Properties predicted by machine learning for real and hypothetical materials:

film of a-Hf0.6Si0.4O1.22N0.52 on gallium nitride
functional: ML-r2SCAN with hybrid band edges
remark: a learned potential made the glass; this method failed a lab check
conduction-band offset ΔEc (insulator relative to the semiconductor): 1.91 eV

film of a-Ta0.9Ge0.1O2.45 on 4H-SiC
functional: ML-r2SCAN with hybrid band edges
remark: a learned potential made the glass; this method failed a lab check
conduction-band offset ΔEc (insulator relative to the semiconductor): 0.42 eV

film of a-Ga0.9Dy0.1O1.5 on indium arsenide
functional: ML-r2SCAN with hybrid band edges
remark: a learned potential made the glass; this method failed a lab check; 4f levels left out
conduction-band offset ΔEc (insulator relative to the semiconductor): 1.49 eV

film of a-B0.8Hf0.2O1.6 on gallium nitride
functional: ML-r2SCAN with hybrid band edges
remark: a learned potential made the glass; this method failed a lab check
conduction-band offset ΔEc (insulator relative to the semiconductor): 3.85 eV